Calculated results with some random noise added

When the nearest-neighbour pair of the N_O substitutional defect and Hf substituting for Al in theta-Al2O3 (C2/m) is calculated with approximate HSE06, the binding energy (attraction positive) for Hf_Al(0) + N_O(-1) → Hf_Al–N_O(-1) is 0.13 eV.